According to ML-r2SCAN+rVV10, the (110) facet of Ga2GeSe6SiZr (C2) has an ionisation energy of 5.2 eV.
According to ML-r²SCAN, the (11-2) facet of SrBr2·2H2O (C2/c) has an ionisation energy of 6.8 eV.